At the ML-r2SCAN+rVV10 level, a-As16Ge12S44Se28 (remark: a learned potential made the glass) shows an elastic modulus of 12.9 GPa.